O6SnTeZn [P-31c, No. 163] | ML-r²SCAN+SOC | conduction spin splitting: 0 meV